Surrogate-model predictions

rock-salt MgO, nearest-neighbour configuration of the Zn_Mg substitutional defect and a single N atom replacing O by surrogate HSE06 => pair binding energy at total charge -1 0.42 eV
bixbyite In2O3, sulfur on the oxygen site paired with a V_In vacancy by surrogate HSE06 (remark: shallow levels aren't counted) => transition level above valence band (+2/+1) 1.9 eV
rhombohedral lanthanum aluminum oxide, pair made of interstitial vanadium and a boron-for-aluminum substitution by ML-predicted HSE => binding energy of the complex ((B(Al)–vanadium(i))^{0} from B(Al)^{0} + vanadium(i)^{0}, energy cost of separating the pair) 0.97 eV
wurtzite BeO, +2 state of interstitially diffusing S by ML-HSE06 => hopping barrier for long-range diffusion 1.97 eV
β-Ga2O3, Mo at a Ga site next to a Li interstitial by surrogate HSE06 => defect-pair binding energy for Mo_Ga(+1) + Li_i(+1) → Mo_Ga–Li_i(+2) -0.35 eV
quartz (SiO2) (P3221), Cr interstitial next to interstitial Li by surrogate HSE06 (remark: shallow levels aren't counted) => +2/+1 level below the conduction band minimum 4.39 eV
HfZrO4 (Pc), nearest-neighbor pair of copper on the zirconium site and aluminum on the zirconium site, an ordered alloy by surrogate HSE06 => binding energy with the Fermi level at mid-gap 0.19 eV
α-Al2O3, Cu on Al's site next to interstitial O by ML-predicted HSE06 => reaction energy gain for Cu_Al(0) + O_i(0) → Cu_Al–O_i(0) 1.18 eV